Surrogate-model predictions

monoclinic HfO2 (space group P21/c), Se_O-Zr_Hf complex by ML-HSE06 (remark: shallow levels aren't counted) -> energy of the +6/+4 transition above the valence band top 0.73 eV